Rough figures, taken from calculations and perturbed at random

Crystal  Case  Functional  Remark  Ε(-2/-4) − E_V [eV]
baddeleyite-type HfO2  nearest-neighbour configuration of the Ba-on-Hf substitution and a single Ca atom replacing Hf  approximate HSE06  the host may rearrange around Ba_Hf–Ca_Hf(-2)  2.92